Surrogate-model predictions

Within surrogate r2SCAN, Zn migration by the vacancy mechanism in SiC (space group P63mc) (4H, on Si's site, paired with a vacancy of Si, charge +1) is found to have a rate-limiting migration barrier of 4.22 eV.